ML estimates for known or invented materials (not simulated directly)

According to ML-r²SCAN+rVV10, tetragonal Cu2WS4 (001) on rhombohedral LiTaO3 (11-20) (remark: this method failed a lab check) has a work of separation of 0.4 J/m^2.
At the ML-r²SCAN+rVV10 level, zircon-type TaBO4 (100) on tetragonal Zr3GeO8 (101) (remark: this method failed a lab check) shows a work of separation of 1.6 J/m^2.
At the ML-r²SCAN+rVV10 level, cubic Ca (111) on C15 NdMg2 (110) (remark: this method failed a lab check) shows a work of separation of 1.4 J/m^2.
According to ML-r²SCAN+rVV10, P63/mmc Nb2GaC(0001) on I4/m Ga2Te5(100) (remark: this method failed a lab check) has a work of separation of 2.7 J/m^2.
According to ML-r²SCAN+rVV10, cubic RbI (110) on trigonal Sc2C (01-11) (remark: this method failed a lab check) has a work of separation of 0.5 J/m^2.
At the ML-r²SCAN+rVV10 level, cubic HfO2 (110) on Sr3BiAs (110) (Pm-3m) (remark: this method failed a lab check) shows a work of separation of 1.1 J/m^2.
According to ML-r²SCAN+rVV10, cubic PbS (100) on hexagonal AuSn (10-11) (remark: this method failed a lab check) has a work of separation of 0.9 J/m^2.
According to ML-r²SCAN+rVV10, orthorhombic ScSi (010) on rhombohedral MgPSe3 (0001) (remark: this method failed a lab check) has a work of separation of 1.2 J/m^2.
According to ML-r²SCAN+rVV10, β-TeO3 (01-12) on cubic Li2AgSb (100), coincidence cell 3 (remark: this method failed a lab check) has a work of separation of 3.1 J/m^2.
According to ML-r²SCAN+rVV10, Fm-3m Ni(100) on Fd-3m C(100) (remark: this method failed a lab check) has a work of separation of 5.3 J/m^2.
According to ML-r²SCAN+rVV10, Fm-3m BaO(100) on P42/mnm TiO2(100) (remark: this method failed a lab check) has a work of separation of 0.5 J/m^2.
According to ML-r²SCAN+rVV10, trigonal La2O2S (0001) on orthorhombic LaYO3 (100) (remark: this method failed a lab check) has a work of separation of 1.5 J/m^2.